Learned estimates of DFT results for known or invented materials (not simulated directly)

Pm-3m Ti3AlC(100) on P-3c1 Mg4Ta2O9(0001) by ML-r2SCAN+rVV10 with HSE06 band edges (remark: this method failed a lab check) -> φBn 1.1 eV
P6/mmm LaZn5(0001) on R-3m Bi2Te2Se(0001), fit 2 by ML-r2SCAN+rVV10 with HSE06 band edges (remark: this method failed a lab check) -> φBn -0.8 eV
hexagonal Zr₅Al₃C (10-10)/cubic Li₂Se (110) stack by ML-r2SCAN+rVV10 with HSE06 band edges (remark: this method failed a lab check) -> φBn 0.9 eV
tetragonal Co₂B (101)/trigonal SnSe₂ (0001) stack by ML-r2SCAN+rVV10 with HSE06 band edges (remark: this method failed a lab check) -> φBn 0.2 eV
TiSi₂ (021) (Cmcm)/cubic Mg₂Si (110) stack by ML-r2SCAN+rVV10 with HSE06 band edges (remark: this method failed a lab check) -> φBn 0.0 eV
hexagonal Ti₂AlN (0001)/hexagonal CaTa₄O₁₁ (10-12) stack by ML-r2SCAN+rVV10 with HSE06 band edges (remark: this method failed a lab check) -> φBn 0.7 eV
Fm-3m Rh(111) on R-3m CaGa2As2(10-14) by ML-r2SCAN+rVV10 with HSE06 band edges (remark: this method failed a lab check) -> φBn 0.7 eV
tetragonal WSi₂ (001)/tetragonal CdGeAs₂ (110) stack by ML-r2SCAN+rVV10 with HSE06 band edges (remark: this method failed a lab check) -> φBn 0.0 eV
trigonal Sb₂Te (0001)/cubic Y₃Al₅O₁₂ (110) stack by ML-r2SCAN+rVV10 with HSE06 band edges (remark: this method failed a lab check) -> φBn 2.9 eV
cubic ScRh₃ (100)/tetragonal BaS₃ (001) stack by ML-r2SCAN+rVV10 with HSE06 band edges (remark: this method failed a lab check) -> φBn 0.7 eV
tetragonal YSi₂ (001)/monoclinic CuNbO₃ (110) stack by ML-r2SCAN+rVV10 with HSE06 band edges (remark: this method failed a lab check) -> φBn 0.4 eV
cubic ZrN (100)/cubic Xe (100) stack by ML-r2SCAN+rVV10 with HSE06 band edges (remark: this method failed a lab check) -> φBn 0.8 eV
tetragonal Ta₂Ni (211)/cubic K₂SnCl₆ (100) stack by ML-r2SCAN+rVV10 with HSE06 band edges (remark: this method failed a lab check) -> φBn 0.3 eV
cubic Ag (111)/monoclinic SrGa₄O₇ (100) stack by ML-r2SCAN+rVV10 with HSE06 band edges (remark: this method failed a lab check) -> φBn 1.8 eV
Pm-3m ZrIr3(100) on R-3m Bi4Te3(10-14) by ML-r2SCAN+rVV10 with HSE06 band edges (remark: this method failed a lab check) -> φBn 0.0 eV
orthorhombic Ni₃B (001)/orthorhombic AlGaN₂ (010) [wurtzite (10-10)] stack, coincidence cell 3 by ML-r2SCAN+rVV10 with HSE06 band edges (remark: this method failed a lab check) -> φBn 2.1 eV
P42/mnm TaO2(100) on P-3m1 SnS2(0001) by ML-r2SCAN+rVV10 with HSE06 band edges (remark: this method failed a lab check) -> φBn 0.4 eV
P63/mmc Re(10-10) on P3m1 CuScS2(11-20) by ML-r2SCAN+rVV10 with HSE06 band edges (remark: this method failed a lab check) -> φBn 0.6 eV
tetragonal Mn₃Ga (112)/orthorhombic BaTiO₃ (010) stack by ML-r2SCAN+rVV10 with HSE06 band edges (remark: this method failed a lab check) -> φBn 0.1 eV
cubic Ti₂C (100)/cubic BeS (110) stack by ML-r2SCAN+rVV10 with HSE06 band edges (remark: this method failed a lab check) -> φBn 1.3 eV
cubic Pt (100)/orthorhombic BiCuS₂ (001) stack by ML-r2SCAN+rVV10 with HSE06 band edges (remark: this method failed a lab check) -> φBn 0.2 eV
tetragonal YSi₂ (001)/rhombohedral Zn₂SiO₄ (11-20) stack by ML-r2SCAN+rVV10 with HSE06 band edges (remark: this method failed a lab check) -> φBn 1.3 eV
orthorhombic Ru₂Si (010)/cubic Y₂O₃ (110) stack by ML-r2SCAN+rVV10 with HSE06 band edges (remark: this method failed a lab check) -> φBn 2.0 eV
hexagonal Co (10-11)/orthorhombic Ag₂SiO₃ (010) stack by ML-r2SCAN+rVV10 with HSE06 band edges (remark: this method failed a lab check) -> φBn 0.5 eV
P63/mmc Mg(0001) on P41212 TeO2(110) by ML-r2SCAN+rVV10 with HSE06 band edges (remark: this method failed a lab check) -> φBn 1.4 eV
orthorhombic NiGe (011)/rhombohedral AlF₃ (01-12) stack, coincidence cell 2 by ML-r2SCAN+rVV10 with HSE06 band edges (remark: this method failed a lab check) -> φBn 2.2 eV
cubic Cu (111)/orthorhombic RuSb₂ (010) stack, coincidence cell 2 by ML-r2SCAN+rVV10 with HSE06 band edges (remark: this method failed a lab check) -> φBn -0.1 eV
tetragonal Ti₅Se₄ (110)/trigonal Ge₂Sb₂Te₅ (0001) stack by ML-r2SCAN+rVV10 with HSE06 band edges (remark: this method failed a lab check) -> φBn -0.1 eV
cubic Ag (110)/cubic CaSe (100) stack by ML-r2SCAN+rVV10 with HSE06 band edges (remark: this method failed a lab check) -> φBn 0.9 eV
monoclinic TaS₃ (10-1)/trigonal ZrS₂ (0001) stack by ML-r2SCAN+rVV10 with HSE06 band edges (remark: this method failed a lab check) -> φBn 0.3 eV
hexagonal Ti₂InN (0001)/cubic Na₂Se (111) stack by ML-r2SCAN+rVV10 with HSE06 band edges (remark: this method failed a lab check) -> φBn -0.1 eV
P42/mnm RuO2(101) on I41/amd NbBO4(110) by ML-r2SCAN+rVV10 with HSE06 band edges (remark: this method failed a lab check) -> φBn 1.6 eV